Learned estimates of DFT results for possibly hypothetical materials (not first-principles results).

With ML-DFT (r2SCAN), we obtain for melt-quenched amorphous SiN$_{0.754}$ (2.742 g/cc) (remark: a learned potential made the glass) a static dielectric constant of 11.7.
Calculations on amorphous B46Al27Si27 oxide with ML-DFT (r2SCAN) (remark: a learned potential made the glass) yield a static dielectric constant of 4.37.
With ML-DFT (r2SCAN), we obtain for amorphous Si86Zr14 oxynitride with 20% N (remark: a learned potential made the glass) a static dielectric constant of 6.05.
Calculations on melt-quenched amorphous La$_{32.8}$Y$_{7.2}$O$_{60}$ with ML-DFT (r2SCAN) (remark: a learned potential made the glass) yield a static dielectric constant of 25.0.
Calculations on amorphous Ta45Zn32Al23 oxide with ML-DFT (r2SCAN) (remark: a learned potential made the glass) yield a static dielectric constant of 14.7.
Calculations on melt-quenched amorphous thallium-tungsten-germanium-selenium (36 at.% Tl, 14 at.% W, 11 at.% Ge and 39 at.% Se) with ML-DFT (r2SCAN) (remark: a learned potential made the glass) yield a static dielectric constant of 20.7.
Calculations on amorphous Si79B21 oxynitride with 76% N with ML-DFT (r2SCAN) (remark: a learned potential made the glass) yield a static dielectric constant of 7.05.
Calculations on melt-quenched amorphous Ti$_{23.6}$Ta$_{8.3}$O$_{68.1}$ with ML-DFT (r2SCAN) (remark: a learned potential made the glass) yield a static dielectric constant of 27.5.
Calculations on melt-quenched amorphous Ga$_{18.6}$Hf$_{15.5}$Al$_{10.2}$O$_{19}$N$_{36.8}$ with ML-DFT (r2SCAN) (remark: a learned potential made the glass) yield a static dielectric constant of 16.7.
With ML-DFT (r2SCAN), we obtain for amorphous Si49La45Ge6 oxide (remark: a learned potential made the glass) a static dielectric constant of 12.9.
Calculations on melt-quenched amorphous La$_{15.1}$Hf$_{11.1}$Zr$_{9.7}$O$_{64.2}$ with ML-DFT (r2SCAN) (remark: a learned potential made the glass) yield a static dielectric constant of 23.1.
Calculations on melt-quenched amorphous Zn$_{41}$Mg$_9$O$_{50}$ with ML-DFT (r2SCAN) (remark: a learned potential made the glass) yield a static dielectric constant of 11.4.
With ML-DFT (r2SCAN), we obtain for melt-quenched amorphous germanium-arsenic-selenium-sulfur (22 at.% Ge, 10 at.% As, 60 at.% Se and 8 at.% S) (remark: a learned potential made the glass) a static dielectric constant of 8.1.
Calculations on melt-quenched amorphous yttrium-germanium-selenium (52 at.% Y, 37 at.% Ge and 11 at.% Se) with ML-DFT (r2SCAN) (remark: a learned potential made the glass) yield a static dielectric constant of 18.2.
With ML-DFT (r2SCAN), we obtain for melt-quenched amorphous SiB$_{4.882}$ (2.172 g/cc) (remark: a learned potential made the glass) a static dielectric constant of 18.0.
Calculations on amorphous Y66Al34 oxynitride with 55% N with ML-DFT (r2SCAN) (remark: a learned potential made the glass) yield a static dielectric constant of 18.2.
With ML-DFT (r2SCAN), we obtain for melt-quenched amorphous Ga$_{28.1}$Si$_{9.9}$O$_{62}$ (remark: a learned potential made the glass) a static dielectric constant of 8.8.
Calculations on melt-quenched amorphous Ta$_{20.8}$Nb$_{6.1}$Y$_{2.3}$O$_{70.8}$ with ML-DFT (r2SCAN) (remark: a learned potential made the glass) yield a static dielectric constant of 19.7.
Calculations on melt-quenched amorphous Si$_{21.1}$La$_{11.1}$Al$_{3.6}$O$_{64.2}$ with ML-DFT (r2SCAN) (remark: a learned potential made the glass) yield a static dielectric constant of 10.1.
With ML-DFT (r2SCAN), we obtain for melt-quenched amorphous Y$_{17.5}$Si$_{15.8}$Al$_{9.4}$O$_{28.7}$N$_{28.7}$ (remark: a learned potential made the glass) a static dielectric constant of 13.7.
With ML-DFT (r2SCAN), we obtain for melt-quenched amorphous silver-germanium-silicon-tellurium (10 at.% Ag, 28 at.% Ge, 32 at.% Si and 30 at.% Te) (remark: a learned potential made the glass) a static dielectric constant of 23.7.
Calculations on melt-quenched amorphous arsenic-selenium (6 at.% As and 94 at.% Se) with ML-DFT (r2SCAN) (remark: a learned potential made the glass) yield a static dielectric constant of 8.4.
Calculations on melt-quenched amorphous silicon-tellurium-selenium (36 at.% Si, 16 at.% Te and 48 at.% Se) with ML-DFT (r2SCAN) (remark: a learned potential made the glass) yield a static dielectric constant of 6.85.
With ML-DFT (r2SCAN), we obtain for melt-quenched amorphous Sr$_{16.2}$Si$_{13.8}$Al$_{10.5}$O$_{59.5}$ (remark: a learned potential made the glass) a static dielectric constant of 8.9.